Sc3InN(110) on RuTe2(100) was studied in ML-r2SCAN+rVV10 with HSE06 band edges (remark: this method failed a lab check), where its φBn equals -0.36 eV.
V3Sb(100) on KZnF3(100) was studied in ML-r2SCAN+rVV10 with HSE06 band edges (remark: this method failed a lab check), where its φBn equals 1.91 eV.
ZrSi2(010) on Si3Ge(110) [diamond structure (100)] was studied in ML-r2SCAN+rVV10 with HSE06 band edges (remark: this method failed a lab check), where its φBn equals 0.46 eV.
Within ML-r2SCAN+rVV10 with HSE06 band edges, Pnnm CrB4(101) on F-43m BAs(111)B, fit 2 (remark: this method failed a lab check) is found to have a φBn of 1.37 eV.
Within ML-r2SCAN+rVV10 with HSE06 band edges, I41/amd Sn(100) on I-42d ZnGeAs2(110) (remark: this method failed a lab check) is found to have a φBn of 0.70 eV.
Within ML-r2SCAN+rVV10 with HSE06 band edges, YZn(100) on BeS(110) (remark: this method failed a lab check) is found to have a φBn of 1.03 eV.
Within ML-r2SCAN+rVV10 with HSE06 band edges, PdAs2(110) on BeO(10-10) (remark: this method failed a lab check) is found to have a φBn of 5.43 eV.
Within ML-r2SCAN+rVV10 with HSE06 band edges, NbSe2(0001) on InGaSb2(001) [zincblende (100)] (remark: this method failed a lab check) is found to have a φBn of 0.29 eV.